Estimates for ideal, clean interfaces

ML-estimated r2SCAN+rVV10 predicts that the La2O3(0001) [P-3m1]/Cu2O(111) [Pn-3m] interface has a separation work of 1.34 J m⁻².

ML-estimated r2SCAN+rVV10 gives the BaZrO3(110) [Pm-3m]/SiO2(01-11) [P3221] interface a separation work of 2.45 J m⁻².

ML-estimated r2SCAN+rVV10 gives P63/mmc Mg(0001) on F-43m CdSe(111)A (remark: this method failed a lab check: work of separation) a separation work of 1.06 J m⁻².

ML-estimated r2SCAN+rVV10 gives the HoTe(100) [Fm-3m]/Ti3AlC(100) [Pm-3m] interface a separation work of 2.24 J m⁻².

ML-estimated r2SCAN+rVV10 gives the CrB4(101) [Pnnm]/HfW2(100) [Fd-3m] interface a separation work of 5.55 J m⁻².

ML-estimated r2SCAN+rVV10 gives the Na2S(111) [Fm-3m]/BaSnO3(110) [Pm-3m] interface a separation work of 0.56 J m⁻².

ML-estimated r2SCAN+rVV10 gives the LuMg(100) [Pm-3m]/Ir3Si(001) [I4/mcm] interface a separation work of 5.12 J m⁻².

ML-estimated r2SCAN+rVV10 predicts that the BaAg5(10-10) [P6/mmm]/Ni2Si(001) [Pnma] interface has a separation work of 2.16 J m⁻².